Output of a DFT surrogate for real and hypothetical materials (not simulated directly).

crystal; method; band offset VBM(MoO₃) − VBM(SnO₂) [eV]
Pnma MoO3(100) on P42/mnm SnO2(100); ML-r2SCAN+rVV10 with HSE06 band edges; -0.82